NbPtSi–AlSb(001) interface by ML-r²SCAN with HSE06 band edges (remark: this method failed a lab check) → barrier height ΦBn 1.04 eV
Sr3ZnNiO6 (space group C2/c, no. 15) by ML-HSE → high-frequency relative permittivity 4.56
RaCo2S3 (space group P-3m1, no. 164) by ML-r²SCAN and r²SCAN+rVV10 → static relative permittivity 15.6
HfO2–crystalline Zr3ScC4 interface by ML-r²SCAN (remark: a learned potential made the glass) → unrelaxed work of separation 3.59 J/m^2
amorphous La65Si31Ti4 oxide by ML-r²SCAN (remark: a learned potential made the glass) → predicted band gap including tail states 4.08 eV
TaON (space group P21/c), Cu on Ta's site by ML-HSE (remark: further charges may be stable) → acceptor level (0/-) above Ev 0.86 eV
NiSi2(110)/ML BiOI junction by ML-r²SCAN+rVV10 → unrelaxed work of separation W_sep 0.29 J/m^2
C20H15OPS2 (space group P-1, no. 2), F_{S} center, under the most favorable growth conditions for the defect by ML-r²SCAN with HSE06 band edges (remark: further charges may be stable) → formation energy for EF in the middle of the band gap 1.47 eV
Rb3NaU3TeAs2S10 (space group P-1, no. 2) by ML-r²SCAN → static relative permittivity 13.3
SiC(100) (F-43m) on top of α-Cr2O3(0001) by ML-r²SCAN+rVV10 (remark: this method failed a lab check) → interfacial work of separation 2.83 J/m^2
Ga2GeCl8 (space group C2/m) by ML-HSE → predicted VBM–CBM gap 4.47 eV
ordered Sn0.5Si0.5Se2 (space group P-42c, no. 112), 300 K by ML-r²SCAN+rVV10 → lattice thermal conductivity κl in the absence of isotopic disorder 2.47 W/mK